Values estimated by a neural network for possibly hypothetical materials

## Y₆As₃P₂Se(0 1 0) [C2/m, monoclinic]
ML-r2SCAN results
electron work function: 3.36 eV

## amorphous Si74Mg26 oxynitride with 21% N
an ML model of a learned potential results
density: 2.59 g/cm3

## titanium digermanide (111)/trigonal silicon nitride (10-10) stack
ML-r2SCAN+rVV10 results
remark: this method failed a lab check
work of separation (WoS): 1.79 J m⁻²

## Hf₁₁Mn₂CN₁₂ [Cmmm, orthorhombic]
ML-r2SCAN results
formation energy from the elements: -1.70 eV per atom

## La₂NiScO₆ [P-1, triclinic]
ML-r2SCAN+U results
remark: without LO-TO splitting
ω_max(Γ): 703 1/cm

## Rb₂Al₂₁In₇Te₂₈S [P1, triclinic]
ML-r2SCAN+rVV10 results
estimated E_g: 1.43 eV

## zinc tungstate (111) on magnesium oxide (100)
ML-r2SCAN+rVV10 with HSE06 band edges results
valence band offset E_v(ZnWO₄) − E_v(MgO): -0.83 eV

## Ca₂SSe(10-11) [P6₃/mmc, hexagonal]
ML-r2SCAN+rVV10 results
valence band maximum below the vacuum level: 4.93 eV